Machine-learning estimates for known or invented materials.

With ML-r2SCAN, we obtain for orthorhombic Ra3CaY2Po7 in Pnn2 an ε(0) of 16.2.
With ML-r2SCAN and r2SCAN+rVV10, we obtain for Ta2NO5F13 in R-3 an ε(0) of 4.69.
With ML-r2SCAN and r2SCAN+rVV10, we obtain for tetragonal NpCl4F in I4/m an ε(0) of 7.1.
Calculations on triclinic CdZn15Si8O32 in P1 with ML-r2SCANh yield an ε(0) of 7.0.
With ML-r2SCAN+U and HSE06, we obtain for rhombohedral gold chromium chloride (AuCrCl6) in R-3 an ε(0) of 7.1.
With ML-r2SCAN, we obtain for rhombohedral YSb5O12 in R-3m an ε(0) of 18.3.
With ML-r2SCAN+U and HSE06, we obtain for monoclinic cesium bismuth copper fluoride (Cs2BiCu3F11) in Cm an ε(0) of 9.9.
Calculations on Na3CsS2 in Ibam with ML-r2SCAN yield an ε(0) of 7.7.
Calculations on triclinic C22H28N2NiO10 in P-1 with ML-r2SCAN+rVV10, with PBEsol's ε∞ yield an ε(0) of 4.32.
Calculations on AlBP2 in I-42d with ML-HSE06 yield an ε(0) of 9.6.
With ML-r2SCAN, we obtain for monoclinic Sr3B14O24 in Cm an ε(0) of 6.07.
Calculations on NaBr in P63mc with ML-r2SCAN yield an ε(0) of 4.25.
With ML-r2SCANh, we obtain for orthorhombic rubidium lithium gallium arsenide (Rb2LiGaAs2) in Ibam an ε(0) of 10.9.
With ML-r2SCAN, we obtain for tetragonal sodium calcium hydride (Na2CaH4) in I4/mmm an ε(0) of 10.0.
With ML-r2SCAN and r2SCAN+rVV10, we obtain for cubic barium strontium gold antimonide (BaSrAuSb) in F-43m an ε(0) of 27.7.
Calculations on orthorhombic cesium bismuth zinc selenide (Cs2Bi2ZnSe5) in Pbam with ML-r2SCAN and r2SCAN+rVV10 yield an ε(0) of 26.4.
With ML-r2SCANh, we obtain for triclinic barium titanium oxide (BaTi6O13) in P-1 an ε(0) of 47.1.
Calculations on monoclinic NiFeSi2O6 in C2/c with ML-r2SCAN+U and HSE06 yield an ε(0) of 7.3.
With ML-r2SCAN+U and HSE06, we obtain for hexagonal Ni3B2TeO9 in P63/mmc an ε(0) of 8.0.
Calculations on Cu2SeO5 in C2/m with ML-r2SCAN and HSE06 yield an ε(0) of 8.7.
Calculations on NaSbO3·H2O in C2/m with ML-r2SCAN and r2SCAN+rVV10 yield an ε(0) of 6.8.
Calculations on triclinic Al4Ag4Te3Se2O3 in P-1 with ML-HSEsol yield an ε(0) of 10.5.
With ML-PBEsol+U, we obtain for triclinic copper ruthenium fluoride (CuRuF6) in P-1 an ε(0) of 6.39.
Calculations on La2O2(O2) in P21 with ML-r2SCAN yield an ε(0) of 17.0.